Estimates, from a fitted model

# ML-estimated formation enthalpy [eV/atom]
BO2: -1.97
Fe5Pt2: -0.13
SeS3 (space group #40): 0.00
Al2C0.97B0.03 (space group #194): -0.19
Ag3SbS4: -0.17
SiEu2Te2Mo2O13: -2.33
KCuS2: -0.70
Ti3Zn5: -0.28
TaOF3: -3.27
(NH4)2SnF6 (space group #225): -1.44
PH2RhF10: -2.14
NbSe: -0.78
NiH2: 0.01
CoEu2O4: -2.80
Mn2Bi2S5: -0.63
Lu2PrAlAs2O11: -2.97
SiMo2H4O10: -1.82
MoS2O9: -1.50
Bi2S2.04Te0.96: -0.27
RhSi2: -0.50
AgHF2: -1.38
Eu6MoO12 (space group #148): -3.23
Zr2NbN7: -1.02
CaMg3O4: -3.14
Y3BWO9 (space group #173): -3.31
Ca3GeH2: -0.64
CoAs2.6864P0.2336: -0.26
Na3InN2: -0.15
CsAuBr4: -0.88
ZrRh2: -0.68
Rb4Al3Pt2I21: -0.89
SiH4 (space group #19): 0.02